compound  space group  method  bulk over shear modulus
cubic NiRhGaAl  F-43m, no. 216  ML-DFT-r2SCAN  5.03
triclinic Sr₃Bi₂O₆  P-1, no. 2  ML-DFT-r2SCAN  1.87
rhombohedral LaGa(RhO₃)₂  R-3, no. 148  ML-DFT-r2SCAN  2.86
C20H12Cd3N2O12  P-1  ML-r²SCAN+rVV10  2.32
Y24Bi3Pt6Se12SN2  Amm2  ML-DFT-r2SCAN  1.87
orthorhombic NbRh₅  Cmmm, no. 65  ML-DFT-r2SCAN  1.86
monoclinic Ba₆CuRu₂O₁₂  C2/m, no. 12  ML-DFT-r2SCAN  2.24
monoclinic Ca₂MnRhO₆  P2₁/c, no. 14  ML-r²SCAN+U  2.11
tetragonal La₂CoNi₇Ge₂  I4mm, no. 107  ML-DFT-r2SCAN  2.82
hexagonal Ba₃Mg₃AgCl₂  P-62m, no. 189  ML-DFT-r2SCAN  2.19
trigonal Ca₉Cd₃N₂  P-3m1, no. 164  ML-r²SCAN+rVV10  1.80
monoclinic SrAgPd₂  P2₁/m, no. 11  ML-DFT-r2SCAN  2.61
hexagonal IrNi₅  P-6m2, no. 187  ML-DFT-r2SCAN  2.63
monoclinic Zn₂CoAg₃F₁₂  P2/m, no. 10  ML-DFT-r2SCAN  2.85
hexagonal Hf₃Ti₃InAs₂  P-62m, no. 189  ML-DFT-r2SCAN  1.98
orthorhombic GeCl₂  Pnma, no. 62  ML-r²SCAN+rVV10  1.69
orthorhombic MgCrSi  Pnma, no. 62  ML-DFT-r2SCAN  1.45
orthorhombic Ni₂₁Te₈Pt₃Rh₈  Pma2, no. 28  ML-DFT-r2SCAN  2.46
Hf3NbGe8  R3m  ML-DFT-r2SCAN  1.45
tetragonal Ni₉Ga₂As  P4/mmm, no. 123  ML-DFT-r2SCAN  2.18
BaYbF4  I41/amd  ML-DFT-r2SCAN  2.53
orthorhombic VPt₅  Cmmm, no. 65  ML-DFT-r2SCAN  2.73
triclinic Ag₆TeOF₂  P1, no. 1  ML-DFT-r2SCAN  5.47
rhombohedral Hg₃Na₃MnO₈  R-3m, no. 166  ML-r²SCAN+U  2.60